Estimates, from a fitted model

For each compound: ML-estimated bandgap [eV]; ML-estimated volume per atom [Å³]; ML-estimated highest optical mode frequency [cm⁻¹]; ML-estimated static dielectric constant ε(0); ML-estimated shear modulus [GPa]
Fe1 Na1 O3: 1.10 11.5 720 14 32
In1 Na1 P2 Se6: 2.05 25 480 13 13
K0.45Na0.05SiPb1.75S4: 2.27 25 590 35 16
Al0.78Ga0.22N: 5.27 10.6 780 9 120
Ag2 Hg1 S4 Sn1: 1.38 24 350 12 15
Mg2InAgS4 (I-42m): 2.77 23 360 7.3 18
O2 Rb1 Rh1: 1.78 14.8 580 9 48
Na2Sr0.95Eu0.05GeS4 (R3c): 3.29 23 400 11 16
EuCu1.9Ag0.1GeS4: 2.25 21 390 11 28
Hg6 Mg3 Pb2 S11: 2.05 24 380 22 16
O2 Se1 Y2: 3.69 17.1 440 13 65
Li2CdGe0.96Sn0.04Se4: 2.16 24 370 9 15
Ni0.6Mg0.4MoO4: 2.53 12.5 950 9 45
S1 Se3: 1.97 27 340 10 9
Ga2 Ge1 S1: 1.54 22 330 15 33
In1 Se3 Tl1 Zn1: 1.86 27 240 15 16
Sr2CoSi0.33Ge1.67O7 (P-42_1m): 3.36 14.7 920 9 37
Mg1.7Ti0.3N2 (Fm-3m): 2.55 11.2 830 13 80
Tl2CdSnSe4 (I-42m): 1.19 28 230 24 13
BaGd0.95La0.05AgTe2Se: 1.53 30 170 16 23
Cs4CuBi2Cl12: 2.06 32 330 8 7.6
La1 Mg3 P3: 1.12 23 340 19 39
Ag4 Mo1 O5: 2.25 14.5 790 12 14
Sm2Mg6ZnSeS9: 2.92 20 380 16 36
EuBi2Cl0.95Br0.05O4: 2.10 16.9 590 19 35
Nd1 S3 Tl1 Zn1: 2.36 24 320 19 23
LiI0.99Cl0.01: 6.04 27 150 16 12
SiS0.8O1.2: 5.91 18.4 1000 4.8 24
C3 Cl2 K2 O9 Pb3 (P6_3/mmc): 4.16 16.5 1500 18 17
Re1.23Zn0.77O3: 1.49 11.2 750 13 65
Ca2HfGeO6: 4.99 11.6 790 19 100
NaVS2O7: 2.45 12.6 1200 7.4 22